formula  space group  functional  remark  result
Co3Rh gate on a-HfO2  -  ML-DFT-r2SCAN  a learned potential made the glass; this method failed a lab check  effective work function 4.42 eV
Ta-Al-O glass (cation ratio Ta:Al = 88:12)  -  ML-r²SCAN with HSE06's shift  a learned potential made the glass; this method failed a lab check  predicted E_Tauc 4.71 eV
Eu8CuSnO14  Pmc2_1  ML-DFT-r2SCAN  without LO-TO splitting  highest-frequency Γ mode without LO–TO splitting 612 cm-1
Sr3Zr7Cd3O20  P6_3/m  ML-r²SCANh  -  predicted Eg 4.52 eV